Rough figures, taken from calculations and perturbed at random.

We consider P42/mnm TiO2(100) on Pbam PbZrO3(011), for which the approximate r2SCAN+rVV10 with HSE06 band edges valence offset (film less substrate) is -0.22 eV.
Density functional theory with approximate DFT (r2SCAN) puts the top of the highest hop in which the guest moves for vacancy-mediated magnesium diffusion on the nickel sublattice in Ni at 0.27 eV.
The transition level above valence band (+2/+1) obtained with approximate hybrid DFT (HSE06) for W on In's site next to Zn on Ga's site in InGaZnO4 (P2/m, an ordered alloy) is 2.0 eV.
The entry for Be migration by the vacancy mechanism in BAs (F-43m, zinc-blende, on B's site, paired with a vacancy of B, charge -4) (remark: The guest and the vacancy have formal charges of one sign, so they may repel, and be kept together only by the definition; In r2SCAN a form with the empty site further from the guest, or the host further rearranged, lies up to 0.3 eV below the lowest compact form; The r2SCAN search in 216 sites also met a path whose top is at only about 3.1 eV) records the approximate hybrid DFT (HSE06) top of the highest hop in which the guest moves as about 1.79 eV.
The upper bound on the migration barrier (within the (2 0 -1) plane) obtained with approximate DFT (r2SCAN) for interstitial iron diffusion in Ga2O3 (C2/m, monoclinic, β-phase, charge state +2, unpaired electrons: 4) is 0.96 eV.
In the approximate hybrid DFT (HSE06) description of a pair made of a silicon atom occupying a gallium lattice site and a gallium vacancy in InGaZnO4 (P2/m, monoclinic, atomically ordered alloy) (remark: Si_Ga–v_Ga can rearrange into a lower defect; the host may rearrange around v_Ga(0); v_Ga can rearrange into a lower defect), the binding energy (positive if they attract) (between neutral defects) is 2.6 eV.
The short answer is that the approximate hybrid DFT (HSE06) binding energy (positive if they attract) (Fermi level at mid-gap) for a pair made of a magnesium atom occupying a zinc lattice site and a zinc vacancy in ZnO is -0.02 eV.
Based on approximate r2SCAN+rVV10 with HSE06 band edges, the hole barrier from the lower sheet into the upper for a lanthanum oxybromide/MoxW1−xTe2 (x = 0.75) van der Waals heterostructure (remark: this method failed a lab check: barrier for holes) is estimated at about 2.9 eV.
At the approximate hybrid DFT (HSE06) level, the transition level below conduction band (0/-1) for a pair made of a hafnium atom occupying a germanium lattice site and an yttrium atom occupying a germanium lattice site in α-quartz GeO2 (remark: Hf_Ge–Y_Ge(0) is lower with its parts further apart; Hf_Ge–Y_Ge(-1) is lower with its parts further apart) is 3.1 eV.
The approximate HSE06+SOC number for the hole barrier from the first layer into the second of Si0.21875Ge0.6875Sn0.09375/Si0.46875Ge0.40625Sn0.125 (substrate: Ge(110)) is 0.37 eV.
For a pair made of a gallium atom occupying a zirconium lattice site and a lanthanum atom occupying a zirconium lattice site in monoclinic ZrO2 (P21/c, monoclinic), the binding energy (positive if they attract) (Fermi level at mid-gap) expected from approximate hybrid DFT (HSE06) is 0.1 eV.
With exchange and correlation described by approximate DFT (r2SCAN), the top of the highest hop in which the guest moves for Pd migration by the vacancy mechanism in TaC (Fm-3m, rock-salt, on Ta's site, paired with a vacancy of Ta) (remark: The lowest form has the vacancy as far from the guest as the definition allows, so they may repel, and be kept together only by the definition) is 0.34 eV.
Modelling a pair made of an oxygen vacancy and an oxygen vacancy in zircon-type HfSiO4 with approximate PBE0, one finds that the transition level above valence band (+2/+1) is 4.3 eV.
System: a pair made of a fluorine atom occupying an oxygen lattice site and a magnesium atom occupying an aluminum lattice site in rhombohedral LaAlO3; functional: approximate hybrid DFT (HSE06); binding energy (positive if they attract) (Fermi level at the conduction band's bottom): 0.6 eV.
The predicted hole barrier for dinickel germanide/InAlAs2(001) (remark: this method failed a lab check: a barrier's change between two contacts on one III–V crystal; this method failed a lab check: a barrier's change between two nitrides or other such compounds on Si or Ge), using approximate r2SCAN with HSE06 band edges, is 1.10 eV.
We consider interstitial tungsten diffusion in HfO2 (Pca21, orthorhombic, polar orthorhombic, charge state +2), for which the approximate DFT (r2SCAN) migration barrier (along [1 0 0]) is 3.0 eV.
For zirconia(100) [Pca21] on a hafnium oxide (010) [Pbca] substrate, the conduction offset (film less substrate) at the approximate r2SCAN+rVV10 with HSE06 band edges level of theory is about -0.34 eV.
